Surrogate-model predictions

β-Ga2O3, beryllium atom at an interstitial site beside an Al_Ga substitution / ML-predicted HSE06 (remark: shallow levels aren't counted) / ε(+2/0) − E_V 4.08 eV
wurtzite GaN, Zr on Ga's site next to interstitial Ga / ML-estimated HSE06 (remark: shallow levels aren't counted) / transition level above valence band (+4/+2) 1.52 eV
monoclinic HfO2, copper replacing a hafnium atom next to a copper interstitial / ML-estimated HSE06 (remark: shallow levels aren't counted) / location of ε(-1/-2) above the valence band edge 3.39 eV
HfZrO4 (space group Pc), Mg on Hf's site next to W on Zr's site, an ordered alloy / ML-estimated HSE06 (remark: shallow levels aren't counted) / transition level above valence band (-2/-3) 5.06 eV
alpha-Al2O3, substitutional C on the Al site and substitutional Sr on the Al site on neighbouring sites / estimated HSE06 (remark: shallow levels aren't counted) / thermodynamic +2/+1 level above the valence band 0.72 eV
zincite (ZnO), complex of a single Ga atom replacing O and Cu at a site normally held by Zn at nearest-neighbour separation / surrogate HSE06 (remark: shallow levels aren't counted) / transition level above valence band (+1/-1) 1.87 eV